Machine-learning estimates, not calculations

## polar orthorhombic HfO2 (space group Pca21), W on Hf's site next to interstitial H
ML-predicted HSE06 results
remark: shallow levels aren't counted
location of ε(-3/-4) above the valence band edge: 5.27 eV